Task: estimate the ML-r2SCAN+rVV10 result for CaLa4Se5 (I4/m).
Answer: unscreened Drude plasma energy 4.3 eV

Task: estimate the ML-r2SCAN result for hexagonal SrOZr9 (P6_3/mmc, no. 194).
Answer: unscreened Drude plasma energy 2.2 eV